compound & space group & functional & predicted electronic band gap [eV] \\
\hline
Cu24RhTi3Mo4Te32 & I-42m & ML-hybrid DFT (HSE06) & 0.0 \\
Ba2GeP2 & P21/c & ML-hybrid DFT (HSE06) & 1.0 \\